* monolayer WSSe (Se side down) on Mo(111): ML-r2SCAN+rVV10 unrelaxed work of separation W_sep 1.18 J m-2
* single-layer BiOBr/Cd(101̄0) interface: ML-r2SCAN+rVV10 unrelaxed work of separation W_sep 0.28 J m-2